crystal & space group & system & functional & remark & result \\
\hline
Rb$_{3}$BP$_{2}$(311) surface & C2/c & from the bulk band edges & ML-r2SCAN+rVV10 & - & ionization potential (IP) 2.98 eV \\
PtTe$_{2}$ monolayer in contact with Sb(0001) & - & - & ML-r2SCAN+rVV10 & - & W$_{ad}$ (unrelaxed) 0.31 J/m^2 \\
AgGa$_{3}$P$_{2}$Se$_{2}$ & P$\bar{4}$m2 & N-on-Se substitution & ML-r2SCAN with HSE06 band edges & further charges may be stable & acceptor level (0/−1) above E$_{v}$ 0.42 eV \\
LaPtO$_{4}$ & F$\bar{4}$3m & - & ML-DFT (r2SCAN) & - & B$_{0}$ 129 GPa \\
R$\bar{3}$m RbLaSe$_{2}$(10$\bar{1}$4) with a Pmmn Cu$_{3}$Sn(001) overlayer & - & - & ML-r2SCAN+rVV10 with HSE06 band edges & this method failed a lab check & Schottky barrier to the conduction band 1.17 eV \\
GdMgCo2SiPd & P21/c & - & ML-hybrid DFT (HSE06) & - & predicted band-gap energy 0.00 eV \\
Sr$_{7}$Sn(GaO$_{3}$)$_{6}$ & R$\bar{3}$ & - & ML-hybrid DFT (HSE06) & - & predicted band-gap energy 4.54 eV \\
Lu$_{2}$GeTe & I4$_{1}$/amd & - & ML-r2SCAN+rVV10 & - & heat of formation -1.26 eV/atom \\
Ca2ZnO3 & P-3m1 & - & ML-r2SCAN+rVV10 & without LO-TO splitting & highest-frequency Γ mode without LO–TO splitting 549 cm^-1 \\
SnO monolayer in contact with RuAl(110) & - & - & ML-r2SCAN+rVV10 with HSE06 band edges & this method failed a lab check & Schottky barrier to the conduction band 1.87 eV \\
Ca$_{15}$Ru(O$_{2}$)$_{16}$ & I4/mmm & - & ML-r2SCAN+U, with HSE06's ε∞ & - & static k value 12.3 \\
ordered P$_{2}$Te$_{1.5}$S$_{1.5}$(010) surface & Cm & - & ML-r2SCAN+rVV10 & - & surface energy σ 0.31 J/m^2 \\
a-Si$_{0.71}$La$_{0.29}$O$_{1.35}$N$_{0.34}$ & - & - & ML-DFT (r2SCAN) & a learned potential made the glass & ΔE$_{f}$ -2.74 eV/atom \\
PtTi$_{5}$Te$_{4}$ & I4/mmm & - & ML-r2SCAN+rVV10 & - & intraband plasma frequency 2.36 eV \\
a-Al$_{0.7}$P$_{0.3}$O$_{1.8}$/Si heterojunction & - & - & ML-r2SCAN with hybrid band edges & a learned potential made the glass; this method failed a lab check & CBO (Al$_{0.7}$P$_{0.3}$O$_{1.8}$ relative to Si) 2.41 eV \\
Hf$_{2}$ZrSiO$_{8}$ & I$\bar{4}$2m & - & ML-hybrid DFT (HSE06) & - & predicted band-gap energy 6.09 eV \\
SiRh$_{4}$ & I4/m & Rh vacancy (V$_{\mathrm{Rh}}$) diffusion, path: the easiest & ML-r2SCAN on a learned potential's paths & - & activation energy for migration 1.60 eV \\
MnSn$_{2}$F$_{11}$ & C2 & - & ML-hybrid DFT (HSE06) & - & predicted band-gap energy 3.02 eV \\
a-SiO$_{2}$–Li$_{2}$O–Al$_{2}$O$_{3}$ (64.9 mol% SiO$_{2}$, 27.7 mol% Li$_{2}$O, 7.4 mol% Al$_{2}$O$_{3}$) & - & - & ML-r2SCAN+rVV10 & a learned potential made the glass & modulus of elasticity 73 GPa \\
Ir$_{3}$Ga(10$\bar{1}$0) surface & P6$_{3}$/mmc & - & ML-RPBE & - & ΔE_H (RPBE) -0.36 eV \\
MoSe$_{2}$ monolayer in contact with Ag(111) & - & - & ML-r2SCAN+rVV10 & - & W$_{ad}$ (unrelaxed) 0.71 J/m^2 \\
a-Al$_{2}$O$_{3}$–Ta$_{2}$O$_{5}$ (56 mol% Al$_{2}$O$_{3}$, 44 mol% Ta$_{2}$O$_{5}$) & - & - & ML-r2SCAN+rVV10 & a learned potential made the glass & mass density 5.74 g/cm³ \\
Mg in Ag at 550 K & - & - & ML-DFT (r2SCAN) & - & Gibbs energy of GB segregation -0.14 eV \\
HfPr$_{3}$B(110) surface & Pm$\bar{3}$m & - & ML-DFT (PBEsol) & - & vacuum work function 2.65 eV \\
CsF & Fm-3m & - & ML-r2SCAN, quasi-harmonic to first order & - & α$_{V}$/3 at 300 K (r2SCAN) 28.9 ppm/°C \\
PbMoF5 & C2/c & - & ML-r2SCAN+U & - & heat of formation -2.67 eV/atom \\
PdS$_{2}$ monolayer in contact with TiS$_{2}$ & - & - & ML-r2SCAN+rVV10 & - & W$_{ad}$ (unrelaxed) 0.27 J/m^2 \\
C20H12FeN8Pt & P4mm & (001) surface, from the bulk band edges & ML-hybrid DFT (HSE06) & - & ionization potential (IP) 5.74 eV \\
junction between KTaO$_{3}$ and LaAl$_{x}$Sc$_{1-x}$O$_{3}$ (x = 0.75) (substrate: SrTiO$_{3}$(001)) & - & - & an ML model of a dielectric-dependent hybrid + spin-orbit coupling & this method failed a lab check & valence-band offset (KTaO$_{3}$ minus LaAl$_{0.75}$Sc$_{0.25}$O$_{3}$) -0.21 eV \\
Rb$_{2}$AgO(NO$_{3}$) & Pca2$_{1}$ & - & ML-DFT (r2SCAN) & - & heat of formation -0.92 eV/atom \\
Y$_{4}$PdO$_{7}$ & P$\bar{1}$ & S at an interstitial site & an ML model of the study of a defect (r2SCAN, against HSE06's band edges) & further charges may be stable & mid-gap defect formation energy in the most favourable chemical-potential limit 4.29 eV \\
amorphous B48Si48Ge4 oxide & - & - & ML-r2SCAN+rVV10 & a learned potential made the glass & modulus of elasticity 38.9 GPa \\